| compound | space group | case | theory | remark | result |
|---|---|---|---|---|---|
| Zr5ScMn7Zn2In | P3m1 | - | ML-DFT-r2SCAN | - | elastic shear modulus 63 GPa |
| Ta₂As₂₄O₄₁ | P222 | - | ML-DFT-r2SCAN | without LO-TO splitting | highest optical phonon frequency at Γ 889 1/cm |
| BL Ca₂CuO₂Br₂ | - | - | ML-r2SCAN+rVV10 | this method failed a lab check | W_sep 0.274 J m⁻² |
| PaVO₅ | C2/c | - | ML-r2SCAN+rVV10 | - | effective mass of electrons 3.2 m0 |
| Sb₂S₃ | R-3m | - | ML-DFT-PBEsol | - | heat of formation -0.26 eV atom⁻¹ |
| a-Sb₁₆Te₆₆Se₁₈ | - | - | ML-DFT-HSE06 | a learned potential made the glass | predicted electronic band gap ignoring tail states 1.17 eV |
| CoCl₂(1 0 0) surface | Pnma | from the bulk band edges | ML-DFT-r2SCAN | - | valence band maximum below the vacuum level 7.53 eV |
| Ba2Sr2Li2O | I4/mmm | Ba migration by the vacancy mechanism, charge: 2, path: the easiest | ML-r2SCAN+rVV10 on a learned potential's paths | - | migration energy 0.58 eV |
| Li₄Mg₃O₅ | R-3m | V_O defect | ML-r2SCAN with HSE06 band edges | further charges may be stable | (+1/0) thermodynamic transition level above the valence band edge 3.83 eV |
| amorphous Fe₇₂Ti₁₄B₁₄ alloy | - | - | ML-DFT-r2SCAN | a learned potential made the glass; the modulus is about 15% above a fully relaxed glass's | Young's modulus 149 GPa |
| Al₂PoTeI₂ | C2/c | V_Al defect, Δμ at the growth limit of lowest defect ΔH_f | ML-r2SCAN+rVV10 with HSE06 band edges | further charges may be stable | E_form (E_F at midgap) 1.63 eV |
| NdCuPt₃ | I4mm | - | ML-DFT-r2SCAN | - | resistivity ρ at 300 K 18.4 uOhm cm |
| C₇H₇BrO | P2₁ | - | ML-DFT-r2SCAN | without LO-TO splitting | highest optical phonon frequency at Γ 3151 1/cm |
| cubic BP(110) grown on cubic Si(111), fit 3 | - | - | ML-r2SCAN+rVV10 with HSE06 band edges | - | VBO (BP − Si) -0.33 eV |
| CdCa₃O₄ | Cmcm | - | ML-DFT-r2SCAN | - | ε_∞ 3.80 |
| Si₃Sb₃AsP₂Ru₃ | P1 | - | ML-DFT-r2SCAN | - | static relative permittivity 28.2 |
| BaSr₂LaSi₆Ag₂(01-18) surface | R-3m | - | ML-DFT-r2SCAN | - | work function φ 3.39 eV |
| OsB₂/Ge(100) contact | - | - | ML-r2SCAN with HSE06 band edges | this method failed a lab check | n-type Schottky barrier 0.55 eV |
| BiScO₃/AgSb₀.₇₅Ta₀.₂₅O₃ heterojunction, pseudomorphic on KTa₀.₇₅Nb₀.₂₅O₃(001) | - | - | an ML model of a dielectric-dependent hybrid with spin–orbit coupling | this method failed a lab check | VBO (BiScO₃ − AgTa₀.₂₅Sb₀.₇₅O₃) 0.28 eV |
| RbCaTaS₄ | P2₁/m | - | ML-DFT-HSE06 | - | predicted band gap 3.42 eV |
| SbPTe3 | Pnma | (001) surface | ML-r2SCAN+rVV10 | - | valence band maximum below the vacuum level 4.82 eV |
| Sr₅Ga₆O₁₄ | P2₁/c | Si_Ga defect | ML-DFT-HSE06 | further charges may be stable | (+1/0) thermodynamic transition level above the valence band edge 4.79 eV |
| amorphous Zr82Al18 oxide | - | - | ML-r2SCAN+rVV10 | a learned potential made the glass | formation energy per atom (E_form) -3.59 eV atom⁻¹ |
| K₂SrPaTe₄ | P2/m | - | ML-r2SCAN+rVV10 | - | effective mass of electrons 7.7 m0 |